Surrogate-model predictions

TiIr3(110) [Pm-3m] on top of BaNiF6(11-20) [R-3m]
functional: surrogate r2SCAN+rVV10
remark: this method failed a lab check: work of separation
work of separation: 2.73 J/m²

RuAl2(001) [Fddd] on top of SnO2(100) [P42/mnm]
functional: surrogate r2SCAN+rVV10
work of separation: 2.65 J/m²

Ti3Al(0001) [P63/mmc] on top of YB6(111) [Pm-3m]
functional: surrogate r2SCAN+rVV10
work of separation: 4.09 J/m²

P4/mmm MnPd(110) on F-43m AlAs(110)
functional: surrogate r2SCAN+rVV10
remark: this method failed a lab check: work of separation
work of separation: 1.92 J/m²

HgIn(10-14) [R-3m] on top of HfSiS(001) [P4/nmm]
functional: surrogate r2SCAN+rVV10
work of separation: 0.49 J/m²

Co(10-11) [P63/mmc] on top of Nb2Se3(10-1) [P21/m]
functional: surrogate r2SCAN+rVV10
work of separation: 1.64 J/m²

PrH2(110) [Fm-3m] on top of RhSi(110) [P213]
functional: surrogate r2SCAN+rVV10
work of separation: 1.97 J/m²

Sb(0001)/corundum-type Al2O3(11−20) interface
functional: surrogate r2SCAN+rVV10
remark: this method failed a lab check: a work of adhesion's change between two substrates
work of separation: 0.33 J/m²